Approximate values from a learned model for known or invented materials (not calculations)

compound & symmetry & system & theory & remark & result \\
\hline
amorphous GaSiZrO$_{x}$ (Ga:Si:Zr = 46:29:25) & - & - & ML-r2SCAN+rVV10 & a learned potential made the glass & density ρ 4.25 g/cm^3 \\
AgCdInSe$_{3}$ & #8 & diffusion of interstitial silver, ion charge: 1, path: the easiest & ML-HSE06 on a learned potential's paths & - & diffusion barrier 0.14 eV \\
β-Al1.5In0.25Ga0.25O3/β-Al0.75In0.5Ga0.75O3 on β-Ga2O3(−201) & - & - & an ML model of a dielectric-dependent hybrid+SOC & this method failed a lab check & conduction band step from β-Al$_{1.5}$In$_{0.25}$Ga$_{0.25}$O$_{3}$ to β-Al$_{0.75}$In$_{0.5}$Ga$_{0.75}$O$_{3}$ -0.80 eV \\
amorphous HfZnLaO$_{x}$ (Hf:Zn:La = 72:23:5) & - & - & ML-r2SCAN & a learned potential made the glass & low-frequency dielectric constant 18.9 \\
NaCu3In6SiTe13 & P1 & (10-1) surface & ML-r2SCAN+rVV10 & - & E$_{surf}$ 0.43 J/m^2 \\
amorphous Ga24Si25Ge4Te47 & - & - & ML-r2SCAN+D3 & a learned potential made the glass & per-atom formation energy -0.11 eV/atom \\
Fe–Co–Hf–B glass (53 at.% Fe, 22 at.% Co, 6 at.% Hf and 19 at.% B) & - & - & ML-r2SCAN & a learned potential made the glass & density ρ 8.41 g/cm^3 \\
PtPb$_{4}$/InGaAs$_{2}$(001) stack & - & - & ML-r2SCAN with HSE06 band edges & this method failed a lab check & electron Schottky barrier 0.08 eV \\